Output of a DFT surrogate for real and hypothetical materials (not simulated directly).

Q: What does ML-r²SCAN+rVV10 give for Tl(0001) on NaTaO3(120) (orthorhombic perovskite structure) (remark: this method failed a lab check)?
A: The work of separation is 0.3 J/m².

Task: estimate the ML-r²SCAN+rVV10 result for Nb(110) on top of rock salt-structured KBr(001) (remark: this method failed a lab check).
Answer: work of separation 0.4 J/m²